Surrogate-model predictions

ML-estimated r2SCAN+rVV10 gives Ir(001) on Mo2N(101) (anti-anatase structure) (remark: this method has passed no lab check, and failed one on pairs that react) a work of interfacial separation per unit area of 4.6 J m-2.

ML-estimated r2SCAN+rVV10 predicts that Fm-3m Ir(111) on Pm-3m FeNi3(100) has an interface separation energy of 5.32 J m-2.

ML-estimated r2SCAN+rVV10 gives monoclinic MoO₂(100) on top of cubic SrHg(110) an interface separation energy of 1.53 J m-2.

ML-estimated r2SCAN+rVV10 predicts that cubic SrMg(100) on top of cubic ZnGa₂O₄(100) (remark: this method failed a lab check: work of separation) has an interface separation energy of 3.42 J m-2.

ML-estimated r2SCAN+rVV10 predicts that cubic Nb₃Al₂C(100) on top of monoclinic NbAs₂(20-1) has an interface separation energy of 2.8 J m-2.

ML-estimated r2SCAN+rVV10 predicts that tetragonal Ni₃P(110) on top of tetragonal Co₂B(101) has an interface separation energy of 3.77 J m-2.

ML-estimated r2SCAN+rVV10 gives rhombohedral PdCoO₂(01-12) on top of spinel ZnRh₂O₄(110) (remark: this method failed a lab check: work of separation) an interface separation energy of 1.81 J m-2.

ML-estimated r2SCAN+rVV10 gives α-Al(110) on top of rhombohedral RbLaSe₂(10-14) (remark: this method failed a lab check: work of separation) an interface separation energy of 0.5 J m-2.